Estimates, from a fitted model

Columns: ML-estimated atomic volume Ω [Å^3]; ML-estimated θ_D [K]; ML-estimated room-temperature thermal conductivity [W/m·K]
MnKAsO3F3 (space group P21/c, No. 14) 14.05, 312, 1.79
HNbCS5 20.8, 218, 2.06
Ca3Ga3As5 (space group R-3c) 23.3, 284, 2.13
Cu3Ag5As4HO16 (space group C2/c) 12.61, 264, 1.25
Ho4MnB14 10.39, 682, 12.3
CoMn2Ba4O9 14.72, 342, 1.32
ZrH10Se4SO2 (space group Pnma, No. 62) 15.16, 206, 1.35
NiCsRb2F6 18.55, 210, 1.03